Crystal, Symmetry, System, Functional, Remark, Result
ZnV(100), I4_1/amd, -, ML-r2SCAN, -, work function 4.06 eV
amorphous Ga0.6N0.4O1.9 on GaN, -, -, ML-r²SCAN with hybrid band edges, a learned potential made the glass; this method failed a lab check, electron barrier 1.81 eV
NaLi11P4, R-3m, -, ML-r²SCAN+rVV10, -, mean electron effective mass 0.40 electron masses
NiSn(AlO3)2, R-3m, "neutral Sn vacancy, Sn-rich", ML-r2SCAN, -, formation energy 9.19 eV
Cu3Au(111)/BiOI monolayer contact, -, -, ML-r²SCAN+rVV10, -, unrelaxed work of separation 0.47 J/m²
InAsTe3, P2_1/c, -, ML-evGW0, -, estimated band gap 1.15 eV
VZnMg2(150), Cmcm, -, ML-r2SCAN, -, work function 3.68 eV
AgCuPO4, P-1, (03-1) surface, ML-r²SCAN+rVV10, -, ionization potential 6.46 eV